According to ML-r2SCAN, ScRhO3 [R32] has a rigidity modulus of 80 GPa. At the ML-r2SCAN level, C1 Ca4 N7 Nb4 [P-42m] shows a rigidity modulus of 111 GPa. At the ML-r²SCAN+U level, Fe1 O3 Ru1 [P-1] shows a rigidity modulus of 69 GPa. According to ML-r2SCAN, Pt1 Sr2 Zn3 [Cm] has a rigidity modulus of 17 GPa. At the ML-r2SCAN level, Al4 Te1 [R-3m] shows a rigidity modulus of 22 GPa. According to ML-r2SCAN, Cu1 Ni7 [Fm-3m] has a rigidity modulus of 97 GPa. At the ML-r2SCAN level, Dy2 O17 V2 Y6 [C2221] shows a rigidity modulus of 71 GPa. According to ML-r2SCAN, Al1 F5 Li1 Na1 [C2/c] has a rigidity modulus of 33 GPa. At the ML-r²SCAN+U level, La3 Ta1 Te9 V2 [P21/c] shows a rigidity modulus of 26 GPa. At the ML-r2SCAN level, AgC3O4N [Pbca] shows a rigidity modulus of 10 GPa. At the ML-r2SCAN level, Ag3 S12 W2 Y3 [Ia-3d] shows a rigidity modulus of 21 GPa. At the ML-r2SCAN level, Hg1 Ho2 Pb3 [Amm2] shows a rigidity modulus of 24 GPa. At the ML-r²SCAN+rVV10 level, Bi4 La2 Sc1 Y1 [P2/m] shows a rigidity modulus of 33 GPa. According to ML-r²SCAN+rVV10, Gd1 In1 Te2 [Fd-3m] has a rigidity modulus of 22 GPa. At the ML-r2SCAN level, La16AsN11 [P-3m1] shows a rigidity modulus of 24 GPa. At the ML-r²SCAN+rVV10 level, Au3 Ba2 Bi4 Ga1 [P-4m2] shows a rigidity modulus of 15 GPa.